Estimated by a model fitted to DFT

## rock-salt MgO, F atom occupying an O site next to an extra, interstitial Mn atom
ML-estimated HSE06 results
remark: shallow levels aren't counted
transition level above valence band (+3/+2): 2.59 eV

## zinc-blende ZnTe, Nb on Zn's site next to W on Zn's site
ML-HSE06 results
remark: shallow levels aren't counted
transition level above valence band (+1/0): 1.23 eV

## bixbyite indium sesquioxide, germanium atom occupying an indium lattice site next to an interstitial vanadium atom
ML-hybrid DFT (HSE06) results
remark: shallow levels aren't counted
(3+/2+) triple donor level above the valence band: 1.95 eV

## cuprite Cu2O, interstitial K atom adjacent to substitutional Ga on the O site
ML-predicted HSE06 results
remark: shallow levels aren't counted
location of ε(+2/0) above the valence band edge: 0.58 eV

## monoclinic HfO2, nearest-neighbour pair of one Re atom in place of a host Hf atom and Zr substituting for Hf
surrogate HSE06 results
remark: shallow levels aren't counted
-1/-2 level relative to the VBM: 5.06 eV

## wurtzite AlN, Fe on Al's site next to Nb on Al's site
estimated HSE06 results
remark: shallow levels aren't counted
transition level above valence band (+1/0): 3.31 eV

## hafnon, HfSiO4, Na on Hf's site next to a vacancy of O
ML-predicted HSE06 results
remark: shallow levels aren't counted
energy of the -1/-3 transition above the valence band top: 4.61 eV

## crystalline InGaZnO4, with Ga and Zn ordered in rows, one Ca atom in place of a host In atom and W on the Ga sublattice on neighbouring sites
estimated HSE06 results
remark: shallow levels aren't counted
transition level above valence band (+1/0): 2.87 eV

## wurtzite BeO, Mo occupying one Be site directly beside the B-on-Be substitution
ML-estimated HSE06 results
remark: shallow levels aren't counted
-4/-5 charge-state transition energy above the VBM: 9.33 eV

## cubic diamond (C), one F atom in an interstitial position paired with Sn at a site normally held by C at nearest-neighbour distance
estimated HSE06 results
remark: shallow levels aren't counted
thermodynamic 0/-1 level above the valence band: 1 eV

## rutile SnO2, tungsten on the tin site next to the oxygen vacancy
ML-estimated HSE06 results
remark: shallow levels aren't counted
(+1/0) level measured from the valence band maximum: 2.74 eV

## monoclinic ZrO2 (P21/c), nearest-neighbour configuration of Ca at a site normally held by Zr and one Ga atom in place of a host O atom
surrogate HSE06 results
remark: shallow levels aren't counted
transition level above valence band (-2/-3): 3.82 eV

## wurtzite GaN, V_N defect in the first coordination shell of the Sb-on-Ga substitution
ML-HSE06 results
remark: shallow levels aren't counted
thermodynamic +2/+1 level above the valence band: 1.87 eV

## 2H-WSe2, nearest-neighbor pair of titanium in place of one tungsten atom and substitutional nickel on the tungsten sublattice
ML-HSE06 results
remark: shallow levels aren't counted
position of the -2/-3 level above the VBM: 1.41 eV

## c-boron nitride, interstitial vanadium atom neighboring an interstitial oxygen atom
estimated HSE06 results
remark: shallow levels aren't counted
transition level ε(1+/0) measured from the VBM: 3.7 eV

## alpha-Al2O3 (R-3c), nearest-neighbor pair of a missing aluminum atom and a sulfur atom occupying an oxygen site
ML-predicted HSE06 results
remark: shallow levels aren't counted
ε(+1/-1) above the valence band maximum: 2.26 eV

## 4H-SiC, B_C substitution paired with beryllium substituting for carbon
estimated HSE06 results
remark: shallow levels aren't counted
0/-1 charge-state transition energy above the VBM: 1.04 eV

## sinoite (Si2N2O), single As atom replacing Si and the N vacancy side by side
estimated HSE06 results
remark: shallow levels aren't counted
transition level for 0/-1 relative to the VBM: 4.76 eV

## alpha-quartz GeO2, Mo on Ge's site next to Se on O's site
ML-estimated HSE06 results
remark: shallow levels aren't counted
location of ε(+2/+1) above the valence band edge: 2.52 eV

## zinc-blende InP, Ga-on-P substitution immediately neighbouring the In_i defect
surrogate HSE06 results
remark: shallow levels aren't counted
+2/+1 thermodynamic level (from VBM): 0.22 eV

## rutile (TiO2), complex of Be in place of one Ti atom and F substituting for O
ML-predicted HSE06 results
remark: shallow levels aren't counted
E(+2/+1) − E_VBM: 0.32 eV

## bixbyite Sc2O3, nearest-neighbour configuration of a vacancy left by a missing Sc atom and one Cl atom in an interstitial position
surrogate HSE06 results
remark: shallow levels aren't counted
0/-1 level relative to the VBM: 1.62 eV

## CaF2 (Fm-3m), Al_Ca-Na_Ca complex
estimated HSE06 results
remark: shallow levels aren't counted
0/-2 thermodynamic level (from VBM): 8.98 eV

## 2H-WS2 (P63/mmc), P at a W site paired with Ti at a W site
surrogate HSE06 results
remark: shallow levels aren't counted
(-2/-3) level measured from the valence band maximum: 1.26 eV

## wurtzite ZnO, Sn_Zn-Mn_i pair
ML-estimated HSE06 results
remark: shallow levels aren't counted
+4/+3 thermodynamic level (from VBM): 0.84 eV

## quartz (SiO2) (P3221), As at a Si site paired with a Na_i interstitial
ML-estimated HSE06 results
remark: shallow levels aren't counted
+2/+1 thermodynamic level (from VBM): 2.86 eV

## 2H-MoS2, iron atom at an interstitial site beside gallium at a molybdenum site
surrogate HSE06 results
remark: shallow levels aren't counted
transition level above valence band (+1/0): 0.05 eV

## HfZrO4 (Pc), Fe_Hf-Y_Zr complex, an ordered alloy
ML-estimated HSE06 results
remark: shallow levels aren't counted
+1/0 thermodynamic level (from VBM): 0.65 eV

## silicon, complex of copper replacing a silicon atom and a nickel interstitial
estimated HSE06 results
remark: shallow levels aren't counted
+1/0 level, VBM-referenced: 0.11 eV

## beta-Ga2O3 (C2/m), Y on Ga's site next to interstitial F
ML-HSE06 results
remark: shallow levels aren't counted
transition level above valence band (+1/0): 0.45 eV

## SiGe, ordered as zinc blende (the real alloy is random), complex of O at an interstitial site and Zn occupying one Si site at nearest-neighbour separation
estimated HSE06 results
remark: shallow levels aren't counted
ε(-1/-2) above the valence band maximum: 0.54 eV

## zinc-blende GaAs (F-43m), nearest-neighbor pair of an As atom at an interstitial site and S at an As site
ML-HSE06 results
remark: shallow levels aren't counted
transition level above valence band (+2/+1): 0.24 eV